At the ML-r2SCAN level, amorphous SiO2/HfO2 with an oxide layer of 75% Ta and 25% B (remark: a learned potential made the glass; this method failed a lab check; the HfO2 is largely crystalline) shows a Vt shift of -0.211 V.